Approximate values from a learned model for real and hypothetical materials (not calculations):

ML-DFT-r2SCAN run on Ag6Nb2O5(NO4)2 in C2 (remark: without LO-TO splitting) finished: highest optical phonon frequency at Γ = 1347 cm-1
ML-DFT-r2SCAN run on RhWV₁₄ in P4/mmm finished: plasma energy = 5.89 eV